Surrogate-model predictions

estimated HSE06 gives As occupying one Hf site in the first coordination shell of a single In atom replacing Hf in monoclinic HfO2 a binding energy of the -4 complex of -0.38 eV.
surrogate HSE06 predicts that the first-neighbour pair formed by the Bi-on-C substitution and Be occupying one C site in 4H-SiC has an association energy for Be_C(0) + Bi_C(+1) → Be_C–Bi_C(+1) of 1.7 eV.